Within ML-r²SCAN, CuBiO2 (No. 194) is found to have a compression modulus of 101 GPa.